# Neural-network predictions (not simulated directly)

We ran ML-HSE06+SOC on the junction between In0.75Al0.25As0.3125P0.125Sb0.5625 and CdSTe (87.5% Te) on CdTe(110) (remark: this method failed a lab check) and found that its electron barrier from the first layer into the second is 0.51 eV. We ran ML-HSE06+SOC on the junction between InGaP (93.75% In) and GaAsSb (75% Sb) on InP(110) (remark: this method failed a lab check) and found that its electron barrier from the first layer into the second is 0.38 eV. When the junction between In0.875Ga0.125As0.4375P0.5625 and ZnSTe (68.75% Te) on In0.555Ga0.445As(110) is calculated with ML-HSE06+SOC (remark: this method failed a lab check), the electron barrier from the first layer into the second is 0.72 eV. We ran ML-HSE06+SOC on the junction between In0.5625Al0.4375As0.3125P0.6875 and Cd0.1875Mg0.8125S0.125Se0.875 on InP(001) (remark: this method failed a lab check) and found that its electron barrier from the first layer into the second is 0.01 eV. We ran ML-HSE06+SOC on the junction between In0.25Al0.75As0.4375P0.5625 and InGaAs (43.75% In) on GaAs(110) (remark: this method failed a lab check) and found that its electron barrier from the first layer into the second is -0.36 eV. When the junction between In0.5Ga0.5As0.9375Sb0.0625 and InGaP (75% In) on Zn0.5625Cd0.4375S(001) is calculated with ML-HSE06+SOC (remark: this method failed a lab check), the electron barrier from the first layer into the second is 0.32 eV. We ran ML-HSE06+SOC on the junction between InAs and AlGaAs (31.25% Al) on GaAs(001) (remark: this method failed a lab check) and found that its electron barrier from the first layer into the second is 0.85 eV. When InAs/GaAs0.75Sb0.25 on GaSb(001) is calculated with ML-HSE06+SOC (remark: this method failed a lab check), the electron barrier from the first layer into the second is 0.25 eV. When the junction between InGaAs (18.75% In) and GaPSb (31.25% Sb) on GaAs(001) is calculated with ML-HSE06+SOC (remark: this method failed a lab check), the electron barrier from the first layer into the second is 0.52 eV. When the junction between MgSe and Al0.6875Ga0.3125As0.5625Sb0.4375 on GaSb(001) is calculated with ML-HSE06+SOC (remark: this method failed a lab check), the electron barrier from the first layer into the second is -0.05 eV. We ran ML-HSE06+SOC on the junction between InGaAs (6.25% In) and Al0.5625Ga0.4375As0.6875Sb0.3125 on GaAs(001) (remark: this method failed a lab check) and found that its electron barrier from the first layer into the second is 0.35 eV. When the junction between Zn0.375Cd0.625S0.1875Se0.8125 and Hg0.4375Mg0.5625S0.1875Se0.8125 on InP(110) is calculated with ML-HSE06+SOC (remark: this method failed a lab check), the electron barrier from the first layer into the second is -0.13 eV. When the junction between GaAsSb (56.25% Sb) and In0.75Ga0.25As0.6875P0.3125 on InP(001) is calculated with ML-HSE06+SOC (remark: this method failed a lab check), the electron barrier from the first layer into the second is -0.46 eV. We ran ML-HSE06+SOC on the junction between AlGaN (56.25% Al) and InAlN (18.75% In) on GaN(0001) (remark: this method failed a lab check) and found that its electron barrier from the first layer into the second is -0.36 eV. We ran ML-HSE06+SOC on the junction between InGaN (25% In) and AlGaN (6.25% Al) on AlN(0001) (remark: this method failed a lab check) and found that its electron barrier from the first layer into the second is 0.81 eV. We ran ML-HSE06+SOC on InP/In0.4375Ga0.5625As0.375Sb0.625 on InAs(001) (remark: this method failed a lab check) and found that its electron barrier from the first layer into the second is 0.01 eV. When the junction between InP and In0.4375Al0.4375Ga0.125P on InP(001) is calculated with ML-HSE06+SOC (remark: this method failed a lab check), the electron barrier from the first layer into the second is 0.31 eV. When the junction between In0.375Ga0.625As0.3125Sb0.6875 and SiGe (84.375% Ge) on Si0.71875Ge0.28125(110) is calculated with ML-HSE06+SOC (remark: this method failed a lab check), the electron barrier from the first layer into the second is 0.33 eV. When the junction between ZnCdSe (18.75% Zn) and InAlAs (93.75% In) on InP(001) is calculated with ML-HSE06+SOC (remark: this method failed a lab check), the electron barrier from the first layer into the second is -0.14 eV. We ran ML-HSE06+SOC on the junction between In0.4375Ga0.5625As0.6875P0.3125 and AlGaAs (12.5% Al) on In0.82Al0.18As(001) (remark: this method failed a lab check) and found that its electron barrier from the first layer into the second is 0.11 eV. When GaAs0.8125Sb0.1875/In0.1875Al0.8125P on In0.875Al0.125P(001) is calculated with ML-HSE06+SOC (remark: this method failed a lab check), the electron barrier from the first layer into the second is 0.11 eV. We ran ML-HSE06+SOC on the junction between InAlAs (75% In) and AlAs0.1875P0.5625Sb0.25 on In0.5625Ga0.4375P(110) (remark: this method failed a lab check) and found that its electron barrier from the first layer into the second is 0.25 eV. When In0.6875Ga0.3125As/AlAs0.1875Sb0.8125 on InAs(001) is calculated with ML-HSE06+SOC (remark: this method failed a lab check), the electron barrier from the first layer into the second is 1.28 eV. We ran ML-HSE06+SOC on the junction between CdS and InAlAs (18.75% In) on InP(001) (remark: this method failed a lab check) and found that its electron barrier from the first layer into the second is 0.85 eV.